Estimates, from a fitted model

Columns: ML-estimated mean atomic volume [Å^3]; ML-estimated elastic modulus [GPa]
Cu₂Rb₂Se₄Ti, 26, 44
MoH₆C₃N₂S₆, 15.0, 18
HgLi3S4Cl3, 21, 29
CsMoNaO₆Rb₄, 21, 32
PrAg4B, 17.8, 80
ClCoGa₆H₅N, 14.1, 52
BaF₆GaLi, 13.3, 68
AgS₂Tb (space group P2₁/c), 22, 74
Cu₃Au₀.₉Si₀.₁, 13.0, 130
Mn2Sb2C10Br2O11, 18.6, 24
SrCdBiSe2Br3, 30, 34
S12InPd7, 19.0, 67
Br₅CrCuHTl, 25, 23
KTb(WO4)2, 13.3, 100
As₃In₂Na₂, 25, 43
O₄SbSc, 11.5, 260